Predictions of a model fitted to DFT for possibly hypothetical materials:

When LaY2In (Fm-3m) is calculated with ML-r2SCAN, the square root of the mean-square Fermi velocity is 3.35 ×10⁵ m/s.